Surrogate-model predictions

Pm-3m LuMg(100) on Fm-3m CoSi2(110) by ML-r2SCAN+rVV10 => work of separation W<sub>sep</sub> 3.64 J m⁻²
hexagonal NbN(10-12) covered by hexagonal YbSi<sub>2</sub>(10-11) by ML-r2SCAN+rVV10 => work of separation W<sub>sep</sub> 2.98 J m⁻²
orthorhombic Sr<sub>2</sub>Sn(001) covered by orthorhombic BiInO<sub>3</sub>(110) by ML-r2SCAN+rVV10 => work of separation W<sub>sep</sub> 1.71 J m⁻²
hexagonal WC(11-20) covered by trigonal PtSe<sub>2</sub>(0001) by ML-r2SCAN+rVV10 => work of separation W<sub>sep</sub> 1.38 J m⁻²
tetragonal BaO<sub>2</sub>(001) covered by cubic ThN(110) by ML-r2SCAN+rVV10 (remark: this method failed a lab check: work of separation) => work of separation W<sub>sep</sub> 5.26 J m⁻²
Pm-3m CoAl(110) on P-6m2 GaSe(0001) by ML-r2SCAN+rVV10 (remark: this method failed a lab check: work of separation) => work of separation W<sub>sep</sub> 0.53 J m⁻²
orthorhombic Ca<sub>3</sub>AsN(100) covered by cubic Ni(110) by ML-r2SCAN+rVV10 (remark: this method failed a lab check: work of separation) => work of separation W<sub>sep</sub> 1.48 J m⁻²
Pm-3m VTc(110) on P21/c As2Se3(010) by ML-r2SCAN+rVV10 (remark: this method failed a lab check: work of separation) => work of separation W<sub>sep</sub> 2.41 J m⁻²
cubic Th<sub>3</sub>Sb<sub>4</sub>(110) covered by tetragonal MnAl(201) by ML-r2SCAN+rVV10 (remark: this method failed a lab check: work of separation) => work of separation W<sub>sep</sub> 2.12 J m⁻²
tetragonal AlInP<sub>2</sub>(112) [zincblende (110)] covered by cubic TaC(100) by ML-r2SCAN+rVV10 (remark: this method failed a lab check: work of separation) => work of separation W<sub>sep</sub> 1.01 J m⁻²
cubic CdTe(110) covered by cubic Th(111) by ML-r2SCAN+rVV10 (remark: this method failed a lab check: work of separation) => work of separation W<sub>sep</sub> 1.52 J m⁻²
hexagonal ZrB<sub>2</sub>(0001) covered by rhombohedral Bi<sub>4</sub>Se<sub>3</sub>(0001) by ML-r2SCAN+rVV10 => work of separation W<sub>sep</sub> 3.11 J m⁻²